Neural-network predictions for possibly hypothetical materials

A (001)-oriented surface of FeInO3 (space group C2/m) was studied in ML-r²SCAN, where its VBM depth below vacuum equals 5.90 eV.

Within ML-r²SCAN, the (0001) surface of KZn2(BO3)I2 (space group R32) is found to have a VBM depth below vacuum of 5.99 eV.

Within ML-r²SCAN, a (110)-oriented surface of PbLa2PuO7 (space group Imma) is found to have a VBM depth below vacuum of 4.79 eV.

The (110) surface of ZnSiSb2 (space group I-42d) was studied in ML-r2SCAN+D4, where its VBM depth below vacuum equals 4.85 eV.

Within ML-r²SCAN, a (010)-oriented surface of BaLi2SnTe4 (space group I222) is found to have a VBM depth below vacuum of 5.66 eV.

A (100)-oriented surface of RaCd2O3 (space group Pmmn) was studied in ML-r²SCAN, where its VBM depth below vacuum equals 4.30 eV.

Within ML-r2SCAN+rVV10, a (001)-oriented surface of SnS2 (space group P2_1/c) is found to have a VBM depth below vacuum of 6.84 eV.

Within ML-r²SCAN, a (101)-oriented surface of Li3FeP2 (space group Ibam) is found to have a VBM depth below vacuum of 3.62 eV.

Within ML-r2SCAN+rVV10, a (111)-oriented surface of PbSbPdSeI (space group Pnma) is found to have a VBM depth below vacuum of 5.02 eV.

A (001)-oriented surface of Sb4SSe5 (space group P2_1/c) was studied in ML-r2SCAN+rVV10, where its VBM depth below vacuum equals 5.55 eV.

Within ML-r2SCAN+U, a (010)-oriented surface of Bi2NiTiO6 (space group P2_1/c) is found to have a VBM depth below vacuum of 5.85 eV.

A (001)-oriented surface of Tl3HSe2O8 (space group C2/m) was studied in ML-r²SCAN, where its VBM depth below vacuum equals 6.38 eV.

The (1-10) surface of Y7NbSi8O28 (space group P1) was studied in ML-PBEsol, where its VBM depth below vacuum equals 3.85 eV.

Within ML-r²SCAN, a (110)-oriented surface of CuCrP2Se6 (space group C2/c) is found to have a VBM depth below vacuum of 5.51 eV.

Within ML-r2SCAN+rVV10, a (100)-oriented surface of CaAs2O6 (space group P4_2/mnm) is found to have a VBM depth below vacuum of 7.98 eV.

Within ML-r2SCAN+rVV10, a (001)-oriented surface of MgSiO3 (space group Fmmm) is found to have a VBM depth below vacuum of 7.23 eV.

The (100) surface of SnSb2Te4 (space group I-42d) was studied in ML-r²SCAN, where its VBM depth below vacuum equals 4.72 eV.

A (110)-oriented surface of Li24Ta7SbS32 (space group I4_1/amd) was studied in ML-r2SCAN+rVV10, where its VBM depth below vacuum equals 5.65 eV.

Within ML-r2SCAN+rVV10, a (121)-oriented surface of YInSe3 (space group Pnma) is found to have a VBM depth below vacuum of 5.92 eV.

Within ML-r²SCAN, the (01-14) surface of Ba3PbHf2O9 (space group P-3m1) is found to have a VBM depth below vacuum of 5.58 eV.

A (001)-oriented surface of Ni2NbO5 (space group P2/c) was studied in ML-r²SCAN, where its VBM depth below vacuum equals 6.25 eV.

Within ML-PBEsol, a (100)-oriented surface of La2P3N7 (space group P-42_1m) is found to have a VBM depth below vacuum of 4.87 eV.

A (001)-oriented surface of TcSe2I2 (space group C2/m) was studied in ML-r²SCAN, where its VBM depth below vacuum equals 5.64 eV.

Within ML-r2SCAN+rVV10, a (011)-oriented surface of NaMgBSe3 (space group C2/c) is found to have a VBM depth below vacuum of 5.31 eV.